All values below are estimates from a machine-learned model of what the named method would give, not calculations or measurements. Some random noise has been added.

For a system consisting of interstitial Pd at the junction of V₃B₂ and Si(001) (remark: an idealized interface), the estimated r2SCAN best-site segregation energy (interface minus semiconductor interior) is -1.8 eV.
If estimated r2SCAN is used for an interface between Pt₃Ga and Si(001) containing a single C atom replacing Si (remark: an idealized interface), the resulting bulk-to-interface segregation energy is about -0.43 eV.
The estimated r2SCAN value of the dopant segregation energy (positive if the dopant prefers the semiconductor interior to every interface site) for a substitutional N atom at the buried interface of CaSi-covered Ge(001) (remark: an idealized interface) is -3.49 eV.
Estimated segregation energy per atom (most stable interface position minus a position inside the semiconductor) for N at a site normally held by Si at the interface between Sb and SiGe(001) (remark: an idealized interface) (estimated r2SCAN): -1.5 eV.
In the case of As on a host lattice site sitting between the Os film and the Si(110) surface (remark: an idealized interface), the segregation energy (energy change on moving the dopant from inside the semiconductor to its most stable interface site) from estimated r2SCAN is about -0.6 eV.
For the Bi_Si substitutional defect at the interface of Pt₃Si on SiGe(110) (remark: an idealized interface), the bulk-to-interface transfer energy (dopant energy at the best interface site minus that in the semiconductor) expected from estimated r2SCAN is -1.77 eV.
We consider LaCu₂ (relaxed from COD 1524225) on Si(001) with the Fe_i defect at the interface (remark: an idealized interface), for which the estimated r2SCAN best-site segregation energy (interface minus semiconductor interior) is about -2.1 eV.
With the estimated r2SCAN functional, the interfacial segregation energy for Se on the Si sublattice located at the Si(110)/Mo (bcc) boundary (remark: an idealized interface) works out to about -2.49 eV.
